Estimates, from a fitted model

Columns: ML-estimated refractive index; ML-estimated band gap [electron volts]
Imma AgAlTiO4: 2.15 2.88
Ba2NF (Fd-3m, #227): 2.21 1.98
H4NiFeNF6: 1.49 3.44
FISn: 2.38 2.81
KAg(CTl)2: 2.65 1.70
Cl2K4O9 (Pbcn, #60): 1.45 6.82
Al2GeO5: 1.71 7.10
Mg0.9Zn0.1SiO3: 1.66 7.93
Si2Ge3C: 3.64 1.09
Li2Ni2Se3O12: 1.76 3.92
Sn3Dy4O12: 2.00 4.82
AsH4CdCl3: 1.79 4.22
Te0.2S0.8 (P3221, #154): 2.69 2.12
Li8Hf3H4SO15: 1.69 5.98
NO2PF6 (Cmmm, #65): 1.34 5.47
Gd2Al3Nb3O15: 2.05 4.54